Estimates, from a fitted model

ML-estimated heat of formation [eV per atom]:
C2/m Na2La2O2 = -2.0
NaAs3 = -0.19
CrH₄ = 0.10
GaN₀.₁P₀.₉ = -0.49
Sn4Bi2Te7 = -0.30
Sm₂Te₃.₆Se₀.₄O₁₁ = -2.0
Rb2AgInCl6 = -1.6
LaO = -3.1
ClMg₃O₁₂RbTi₃ = -2.8
Tb₃HfRu = -0.31
Sc0.161Al0.069Fe2.63O4 = -1.9
CoGe₃ (P4₂/mnm, tetragonal) = -0.11
Ce₁₅N₁₉ (P4̄2₁c, tetragonal) = -1.6
Mg₆Cr₂TeSe₃O₂₁ = -2.0
CoFePt = -0.18
TeBr₆ = -0.33